Machine-learning estimates, not calculations

Crystal, Method, Remark, Work of separation [J/m²]
A15 Nb3Te (100) on top of cubic BaF2 (111), ML-predicted r2SCAN+rVV10, this method failed a lab check: work of separation, 0.76
face-centered cubic Al (100) on top of rhombohedral RbNdSe2 (10-11), ML-predicted r2SCAN+rVV10, this method failed a lab check: work of separation, 0.48
Fdd2 Y3Ge5(010) on Pmmn RuB2(001), ML-predicted r2SCAN+rVV10, -, 3.23
orthorhombic ScGe (001) on top of hexagonal GaN (10-10), ML-predicted r2SCAN+rVV10, this method failed a lab check: work of separation, 2.07
Cu(001) on ReB2(10−10) (rhenium diboride structure), ML-predicted r2SCAN+rVV10, "this method has passed no lab check, and failed one on pairs that react", 3.96
P4/nmm InBi(001) on Im-3m W(110), ML-predicted r2SCAN+rVV10, -, 2.34
tetragonal MnPd (001) on top of tetragonal Ba2SnO4 (001), ML-predicted r2SCAN+rVV10, this method failed a lab check: work of separation, 1.19
Cmc21 WP2(021) on Pnnm Zr2Se(010), ML-predicted r2SCAN+rVV10, -, 2.76
cubic ZrN (100) on top of tetragonal AlInAs2 (100) [zincblende (110)], ML-predicted r2SCAN+rVV10, this method failed a lab check: work of separation, 1.18
cubic TiRu (111) on top of rhombohedral ZnTiO3 (0001), ML-predicted r2SCAN+rVV10, this method failed a lab check: work of separation, 2.58
P4/mmm TiAl(101) on R-3c Fe2O3(10-11), ML-predicted r2SCAN+rVV10, this method failed a lab check: work of separation, 3.45
cubic AlP (100) on top of rhombohedral MoS2 (0001), ML-predicted r2SCAN+rVV10, -, 0.37